Surrogate-model predictions

perovskite PrScO3(100) on top of orthorhombic Sb2S3(100) / estimated r2SCAN+rVV10 / W_sep 0.69 J m-2
orthorhombic BaAg2(112) on top of orthorhombic FeAl6(100) / estimated r2SCAN+rVV10 / W_sep 1.74 J m-2
Cmc21 Bi2SiO5(100) on Cm InGa3N4(010) [wurtzite (11-20)] / estimated r2SCAN+rVV10 / W_sep 2.61 J m-2
C15 YNi2(111) on top of cubic SrHg(111) / estimated r2SCAN+rVV10 / W_sep 2.03 J m-2